{"formula": "Cs2Hg2I3Br3", "sg": "C2/m, No. 12", "xc": "ML-r²SCAN+rVV10", "mh* [m0]": 1.47}
{"formula": "P63/mmc MoSe2(0001) on R-3m KPrS2(0001)", "xc": "ML-r²SCAN+rVV10 with HSE06 band edges", "remark": "4f levels left out", "valence band offset (MoSe2 relative to KPrS2) [eV]": -0.78}
{"formula": "Sn (100)/monolayer ZrS2 contact", "xc": "ML-r²SCAN+rVV10 with HSE06 band edges", "remark": "this method failed a lab check", "electron Schottky barrier [eV]": 0.32}
{"formula": "Pb3Bi2Te6", "sg": "P3_112, No. 151", "case": "(10-10) face", "xc": "ML-r²SCAN+rVV10", "surface energy per unit area [J/m²]": 0.39}
{"formula": "YSn3 on InP(110)", "xc": "ML-r2SCAN", "interfacial energy [J/m²]": 0.06}
{"formula": "CoTiTa2O8", "sg": "Cc, No. 9", "xc": "ML-r²SCAN+U", "predicted electronic band gap [eV]": 2.61}
{"formula": "amorphous Al0.54Si0.31La0.15O0.934N0.481", "xc": "an ML model of a learned potential", "mass density [g cm⁻³]": 3.61}
{"formula": "Sr3GeO", "sg": "Pnma", "case": "Sr migration by the interstitial mechanism, charge: 2, path: the easiest", "xc": "ML-r²SCAN+rVV10 on a learned potential's paths", "diffusion barrier [eV]": 0.16}
{"formula": "Rb21Ta7Zn8Te22Se14", "sg": "Pnma, No. 62", "xc": "ML-r²SCAN+rVV10", "electron effective mass [m0]": 2.60}
{"formula": "PbSnO3/Pb0.5Ba0.5TiO3 heterostructure on a (001) BaSnO3 substrate", "xc": "an ML model of a dielectric-dependent hybrid with spin–orbit coupling", "remark": "this method failed a lab check", "valence band offset (PbSnO3 relative to Ba0.5Pb0.5TiO3) [eV]": -0.19}
{"formula": "amorphous Zr0.8Ho0.2O1.9/Si interface", "xc": "ML-r²SCAN with hybrid band edges", "remark": "a learned potential made the glass; this method failed a lab check; 4f levels left out", "conduction band discontinuity (barrier for electrons) [eV]": 1.24}
{"formula": "ZnNiCO4", "sg": "Pnma, No. 62", "xc": "ML-HSE06", "electronic dielectric constant": 3.43}
{"formula": "PbSn0.25Hf0.75O3/Pb0.5Ba0.5SnO3 heterostructure on a (001) KTaO3 substrate", "xc": "an ML model of a dielectric-dependent hybrid with spin–orbit coupling", "remark": "this method failed a lab check", "valence band offset (PbHf0.75Sn0.25O3 relative to Ba0.5Pb0.5SnO3) [eV]": 0.59}
{"formula": "Nb4Se9I4", "sg": "P4/nmm, No. 129", "case": "temperature: 300 K", "xc": "ML-r²SCAN+rVV10", "monoisotopic lattice thermal conductivity [W/mK]": 1.51}
{"formula": "ScC3", "sg": "P2_1/c, No. 14", "xc": "ML-r²SCAN+rVV10", "predicted electronic band gap [eV]": 0.00}
{"formula": "Mo3Os on Si(001), with segregated Pt", "xc": "ML-r2SCAN", "interfacial energy [J/m²]": 0.48}
{"formula": "Y6GeI5", "sg": "C2/m, No. 12", "xc": "ML-r2SCAN", "unscreened plasma frequency [eV]": 2.67}
{"formula": "ZrTe2 (0001) on CaHBr (001), fit 2", "xc": "ML-r²SCAN+rVV10 with HSE06 band edges", "remark": "this method failed a lab check", "electron Schottky barrier [eV]": 2.63}
{"formula": "CsBrO2", "sg": "I-42d", "xc": "ML-HSE06", "predicted electronic band gap [eV]": 4.24}
{"formula": "MgYNi4", "sg": "F-43m", "case": "(111) surface", "xc": "ML-r2SCAN", "surface energy per unit area [J/m²]": 1.82}
{"formula": "Sr2PdIrO6", "sg": "C2/m, No. 12", "xc": "ML-r2SCAN", "mh* [m0]": 2.55}
{"formula": "amorphous Sb35Te27Se38", "xc": "ML-r²SCAN+rVV10", "remark": "a learned potential made the glass", "mass density [g cm⁻³]": 5.48}
{"formula": "Fe7Hf3", "sg": "C2/m", "case": "(11-2) surface", "xc": "ML-r2SCAN", "work function φ [eV]": 4.30}
{"formula": "Fe4Ge3Si", "sg": "R3", "case": "neutral Si vacancy, Si-rich", "xc": "ML-PBEsol", "ΔEf [eV]": 1.38}
{"formula": "amorphous Si55As15Se30", "xc": "ML-r²SCAN+D3", "remark": "a learned potential made the glass", "predicted Eg (without band tails) [eV]": 1.71}
{"formula": "crystalline ZnBaC2–amorphous Al2O3 interface, with 4.5 interfacial O atoms per nm²", "xc": "ML-r2SCAN", "remark": "a learned potential made the glass", "unrelaxed W_sep [J/m²]": 2.22}
{"formula": "chalcopyrite AgAlTe2", "case": "Sb on the Te site", "xc": "ML-r²SCAN+rVV10 with HSE06 band edges", "remark": "further charges may be stable", "(1-/0) defect level above the top of the valence band [eV]": 0.68}
{"formula": "CuRhAsS4", "sg": "Imma, No. 74", "xc": "ML-r²SCAN+rVV10", "modulus of rigidity [GPa]": 39.3}
{"formula": "Sr6ScGa(BO3)6", "sg": "R-3", "xc": "ML-r²SCANh", "static k value": 10.3}
{"formula": "Pt (110)/monolayer h-BN contact", "xc": "ML-r²SCAN+rVV10", "unrelaxed work of adhesion [J/m²]": 0.71}
{"formula": "La22Al21Ge15", "sg": "R3m, No. 160", "xc": "ML-r2SCAN", "ΔHf [eV atom⁻¹]": -0.72}
{"formula": "Zr2CS", "sg": "R3m", "case": "(11-23) surface", "xc": "ML-r2SCAN", "surface energy per unit area [J/m²]": 1.90}